Estimated by a model fitted to DFT

Formula, Method, Remark, Work of separation [J m⁻²]
monoclinic lutetium niobate (221̄) with a body-centered cubic potassium (111) overlayer, estimated r²SCAN+rVV10, this method failed a lab check: work of separation, 0.66
Pm-3m BaSnO3(100) on I-42d MgGeAs2(001), estimated r²SCAN+rVV10, -, 1.77
P4/nmm LaSF(101) on R3m ZrCl2(0001), estimated r²SCAN+rVV10, -, 0.2
lanthanum (001) bonded to antifluorite-type lithium oxide (111), estimated r²SCAN+rVV10, this method failed a lab check: a work of adhesion's change between two substrates, 0.45
Pm-3m YZn(110) on C2/m CuAl(11-2), estimated r²SCAN+rVV10, -, 2.81
Cmcm Hf3AlN(010) on C2/c Y2GeO5(20-1), estimated r²SCAN+rVV10, this method failed a lab check: work of separation, 2.51
cubic HoTl (100) with a tetragonal copper dialuminide (211) overlayer, estimated r²SCAN+rVV10, -, 2.71
Pbam Ru5Si3(010) on Pm-3m ScRh3(100), estimated r²SCAN+rVV10, -, 4.35
hexagonal scandium diboride (101̄1) with a tetragonal Hf₂Ge (211) overlayer, estimated r²SCAN+rVV10, -, 3.14
B1 lithium fluoride (100) with an antifluorite sodium oxide (110) overlayer, estimated r²SCAN+rVV10, -, 0.57
Pnma NiSi(001) on P4/mmm MnAl(001), estimated r²SCAN+rVV10, -, 3.69
P-3m1 HfTe2(0001) on P63/mmc Ho(10-11), estimated r²SCAN+rVV10, -, 1.61